Machine-learning estimates, not calculations

ML-HSE06 predicts that a nearest-neighbor pair of a K_i interstitial and a potassium atom at an interstitial site in low quartz (SiO2) has a binding energy for E_F pinned at the valence band's top of -0.95 eV. ML-predicted HSE06 predicts that As on C's site next to Te on Si's site in 3C-SiC (space group F-43m) has a binding energy at E_F = the conduction band's bottom of -0.59 eV. ML-HSE06 predicts that a single Na interstitial immediately neighbouring a single Fe interstitial in α-Al2O3 has a binding energy associated with Fe_i(0) + Na_i(+1) → Fe_i–Na_i(+1) of 0.34 eV. surrogate HSE06 gives silver on the indium site paired with a germanium atom occupying an indium site in bixbyite In2O3 an energy released by the reaction Ag_In(0) + Ge_In(+1) → Ag_In–Ge_In(+1) of 0.33 eV. estimated HSE06 gives the nearest-neighbour pair of the Na interstitial and Sc at a site normally held by Ga in wurtzite GaN a binding energy with the Fermi level at the valence band's top of 0.11 eV. ML-HSE06 predicts that a Mo atom occupying a W site beside Li at a W site in 2H-WSe2 (space group P63/mmc) has a binding energy for Li_W(+1) + Mo_W(0) → Li_W–Mo_W(+1) of 0.1 eV. ML-predicted HSE06 predicts that Li on Zn's site next to interstitial F in B4 ZnO has an association energy for Li_Zn(-1) + F_i(-1) → Li_Zn–F_i(-2) of -0.25 eV. ML-predicted HSE06 predicts that interstitial H paired with Sc occupying one B site at nearest-neighbour distance in c-BAs has a binding energy (attraction positive) for Sc_B(0) + H_i(+1) → Sc_B–H_i(+1) of 0.72 eV. estimated HSE06 gives the Ca-on-La substitution adjacent to a single C atom replacing La in hexagonal La2O3 an energy gain upon C_La(+2) + Ca_La(+1) → C_La–Ca_La(+3) of 0.78 eV. estimated HSE06 predicts that La on Sr's site next to Ni on Ti's site in tetragonal SrTiO3 (space group I4/mcm) has a binding energy (positive if they attract) (Fermi level at mid-gap) of -0.01 eV. estimated HSE06 predicts that the nearest-neighbour pair of substitutional Zn on the Mo site and substitutional Mg on the Mo site in molybdenite (MoS2) (space group P63/mmc) has a binding energy (positive if they attract) (Mg_Mo(-2) + Zn_Mo(-1) → Mg_Mo–Zn_Mo(-3)) of 0.25 eV. ML-HSE06 gives Bi substituting for Si in the first coordination shell of a single Pd atom replacing Si in silicon a defect-pair binding energy for Bi_Si(+1) + Pd_Si(-1) → Bi_Si–Pd_Si(0) of 0.57 eV. surrogate HSE06 gives the Zn_Zr-N_i complex in monoclinic ZrO2 (space group P21/c) an energy released by the reaction Zn_Zr(-1) + N_i(+2) → Zn_Zr–N_i(+1) of 2.45 eV. estimated HSE06 predicts that the Ca_Ga substitutional defect paired with a single N atom replacing As at nearest-neighbour distance in zinc-blende GaAs has an equilibrium binding energy at the conduction band's bottom of 0.89 eV. ML-estimated HSE06 gives the nearest-neighbour pair of the Se_P substitutional defect and one Ge atom in place of a host In atom in zinc-blende InP (space group F-43m) a E_B (neutral) of -0.37 eV. ML-HSE06 predicts that a N_i interstitial beside a scandium atom occupying a hafnium site in monoclinic HfO2 has a binding energy (attraction positive) for Sc_Hf(-1) + N_i(-1) → Sc_Hf–N_i(-2) of -0.09 eV. surrogate HSE06 predicts that the Al_Cu-N_i complex in cuprite Cu2O has a binding energy (positive if they attract) (Al_Cu(+1) + N_i(0) → Al_Cu–N_i(+1)) of 1.69 eV. ML-HSE06 predicts that the Cu_Y substitutional defect as a nearest neighbour of P at a site normally held by Y in cubic Y2O3 (space group Ia-3) has a binding energy (positive if they attract) (Fermi level at mid-gap) of 1.64 eV. surrogate HSE06 gives Al on Sc's site next to In on Sc's site in cubic Sc2O3 (space group Ia-3) a binding energy of the +1 complex of 0.13 eV. estimated HSE06 predicts that a complex of a Ca atom occupying an Al site and Mn on the Al site in wurtzite AlN (space group P63mc) has a binding energy (positive if they attract) (Ca_Al(-1) + Mn_Al(+1) → Ca_Al–Mn_Al(0)) of 0.84 eV. ML-estimated HSE06 predicts that a complex of Mg substituting for Ge and an extra N atom between lattice sites at nearest-neighbour separation in quartz-type GeO2 has a binding energy (positive if they attract) (Mg_Ge(-1) + N_i(+1) → Mg_Ge–N_i(0)) of 2.89 eV. estimated HSE06 gives substitutional B on the Mg sublattice next to a Fe_Mg substitution in rock-salt MgO a stabilization energy of the pair in B_Mg(0) + Fe_Mg(0) → B_Mg–Fe_Mg(0) of 1.05 eV. ML-estimated HSE06 gives a complex of Ca substituting for In and Ca on the In site in crystalline InGaZnO4, with Ga and Zn ordered in rows a fixed-charge binding energy (q = -2) of -0.4 eV. ML-predicted HSE06 gives a Ga_O substitution paired with an oxygen vacancy in rhombohedral LaAlO3 an equilibrium binding energy at the valence band's top of -0.93 eV. ML-predicted HSE06 predicts that Zn at a site normally held by Ge immediately neighbouring the N_Ge substitutional defect in diamond-cubic Ge (space group Fd-3m) has an energy lowering upon pairing, N_Ge(+1) + Zn_Ge(-2) → N_Ge–Zn_Ge(-1) of 1.41 eV. ML-HSE06 gives La on Zn's site next to interstitial K in zinc-blende ZnS a binding energy of the +2 complex of -0.23 eV. ML-HSE06 gives the 1NN complex of the Y_Ti substitutional defect with Te substituting for O in anatase TiO2 a binding energy for Te_O(+2) + Y_Ti(-1) → Te_O–Y_Ti(+1) of 0.4 eV. ML-predicted HSE06 gives a complex of a single Sc atom replacing Ce and the Li_Ce substitutional defect at nearest-neighbour separation in ceria (CeO2) (space group Fm-3m) a binding energy when E_F lies at mid-gap of -0.01 eV. ML-predicted HSE06 predicts that Mn on Ga's site next to Sb on Ga's site in β-Ga2O3 has a binding energy with pair and constituents neutral of 1.12 eV. ML-predicted HSE06 gives a single Sr atom replacing Ga and substitutional Cl on the P site side by side in zinc-blende GaP a pair binding energy (Cl_P(0) + Sr_Ga(-1) → Cl_P–Sr_Ga(-1)) of 0.77 eV. surrogate HSE06 gives the Sn-on-B substitution and an interstitial Na atom on neighbouring sites in h-BN (space group P63/mmc) a pair binding energy at total charge 0 of 2.09 eV. ML-HSE06 gives the nearest-neighbour pair of the Sc-on-Be substitution and Ba at a site normally held by Be in wurtzite BeO a binding energy (positive if they attract) (Ba_Be(0) + Sc_Be(+1) → Ba_Be–Sc_Be(+1)) of 0.39 eV.